Surrogate-model predictions (not simulated directly).

Within ML-r²SCAN, AgHg2AlS4 (P21) is found to have a maximum thickness-shear electromechanical coupling coefficient k² of 9 %.
NiCu₃Mn₂GeO₉ (I4cm) was studied in ML-r²SCAN+U and HSE06, where its maximum thickness-shear electromechanical coupling coefficient k² equals 0 %.